Task: estimate the ML model of a dielectric-dependent hybrid + spin-orbit coupling result for the barium stannate/Sr0.5Pb0.5ZrO3 heterojunction on a (001) PrScO3 substrate (remark: this method failed a lab check).
Answer: conduction-band offset (second layer minus the first layer) 2.2 eV

Q: What does an ML model of a dielectric-dependent hybrid + spin-orbit coupling give for the β-(In0.25Ga0.75)2O3/β-Al1.5In0.25Ga0.25O3 heterojunction on a (010) β-Al1.25Ga0.75O3 substrate (remark: this method failed a lab check)?
A: The conduction-band offset (second layer minus the first layer) is 1.6 eV.

Task: estimate the ML model of a dielectric-dependent hybrid + spin-orbit coupling result for PbSn0.5Ti0.5O3/PbSnO3 on BiInO3(001) (remark: this method failed a lab check).
Answer: conduction-band offset (second layer minus the first layer) -0.4 eV

Task: estimate the ML model of a dielectric-dependent hybrid + spin-orbit coupling result for the yttrium scandate/silver tantalate heterojunction on a (001) PrScO3 substrate (remark: this method failed a lab check).
Answer: conduction-band offset (second layer minus the first layer) -2.6 eV

Q: What does an ML model of a dielectric-dependent hybrid + spin-orbit coupling give for AgNbO3/PbTiO3 on SrTiO3(001) (remark: this method failed a lab check)?
A: The conduction-band offset (second layer minus the first layer) is 0.5 eV.

Q: What does an ML model of a dielectric-dependent hybrid + spin-orbit coupling give for the β-(In0.125Ga0.875)2O3/β-Al1.25In0.25Ga0.5O3 heterojunction on a (−201) β-Al0.25Ga1.75O3 substrate (remark: this method failed a lab check)?
A: The conduction-band offset (second layer minus the first layer) is 0.8 eV.

Task: estimate the ML model of a dielectric-dependent hybrid + spin-orbit coupling result for the BaHf0.75Ti0.25O3/calcium titanate heterojunction on a (001) LaAlO3 substrate (remark: this method failed a lab check).
Answer: conduction-band offset (second layer minus the first layer) -0.4 eV

Task: estimate the ML model of a dielectric-dependent hybrid + spin-orbit coupling result for β-Al0.75In0.25GaO3/β-Al0.5In0.25Ga1.25O3 on β-Al0.5Ga1.5O3(001) (remark: this method failed a lab check).
Answer: conduction-band offset (second layer minus the first layer) -0.3 eV

Task: estimate the ML model of a dielectric-dependent hybrid + spin-orbit coupling result for the Ba0.5Ca0.5Hf0.25Sn0.75O3/sodium tantalate heterojunction on a (001) LaAl0.5In0.5O3 substrate (remark: this method failed a lab check).
Answer: conduction-band offset (second layer minus the first layer) -0.7 eV

Task: estimate the ML model of a dielectric-dependent hybrid + spin-orbit coupling result for the β-AlGaO3/β-Al0.75In0.25GaO3 heterojunction on a (001) β-AlGaO3 substrate (remark: this method failed a lab check).
Answer: conduction-band offset (second layer minus the first layer) -0.6 eV

Task: estimate the ML model of a dielectric-dependent hybrid + spin-orbit coupling result for the Ba0.5Pb0.5Sn0.75Ti0.25O3/BaZr0.25Ti0.75O3 heterojunction on a (001) BaSnO3 substrate (remark: this method failed a lab check).
Answer: conduction-band offset (second layer minus the first layer) -0.7 eV

Q: What does an ML model of a dielectric-dependent hybrid + spin-orbit coupling give for KTa0.5Sb0.5O3/SrTiO3 on BaTiO3(001) (remark: this method failed a lab check)?
A: The conduction-band offset (second layer minus the first layer) is -0.8 eV.

Task: estimate the ML model of a dielectric-dependent hybrid + spin-orbit coupling result for the β-AlIn0.5Ga0.5O3/β-AlIn0.25Ga0.75O3 heterojunction on a (010) β-Ga2O3 substrate (remark: this method failed a lab check).
Answer: conduction-band offset (second layer minus the first layer) 0.6 eV

Q: What does an ML model of a dielectric-dependent hybrid + spin-orbit coupling give for the β-AlGaO3/β-Al0.25In0.5Ga1.25O3 heterojunction on a (010) β-Al0.5Ga1.5O3 substrate (remark: this method failed a lab check)?
A: The conduction-band offset (second layer minus the first layer) is -1.5 eV.

Task: estimate the ML model of a dielectric-dependent hybrid + spin-orbit coupling result for the β-Ga2O3/β-AlGaO3 heterojunction on a (−201) β-AlIn0.5Ga0.5O3 substrate (remark: this method failed a lab check).
Answer: conduction-band offset (second layer minus the first layer) 0.8 eV

Task: estimate the ML model of a dielectric-dependent hybrid + spin-orbit coupling result for the β-(Al0.375Ga0.625)2O3/β-Al1.25In0.25Ga0.5O3 heterojunction on a (010) β-In0.25Ga1.75O3 substrate (remark: this method failed a lab check).
Answer: conduction-band offset (second layer minus the first layer) 0.0 eV